# Predictions of a model fitted to DFT for known or invented materials

We ran ML-DFT-r2SCAN on amorphous Ta0.49Si0.32Zr0.19O2.245 (remark: a learned potential made the glass) and found that its ε(0) is 12.2.

When Cr7NiAgSe18 in P2/m is calculated with ML-DFT-HSE06, the estimated E_gap is 0.00 eV.

When the Na2NdTi2Sn2BO13(1 3 1) surface in Cmcm (from the bulk band edges) is calculated with ML-DFT-HSE06 (remark: 4f levels left out), the ionization potential (IP) is 7.28 eV.

When PdSn4 in contact with β-Ga2O3(-201) is calculated with ML-r2SCAN with HSE06 band edges (remark: this method failed a lab check), the n-type Schottky barrier is 0.63 eV.